## Ca₈Zn₄CuSb₁₀Pd₃ (space group I4̄c2, #120), (001) facet
ML-r2SCAN+rVV10 results
E_surf: 0.78 J/m^2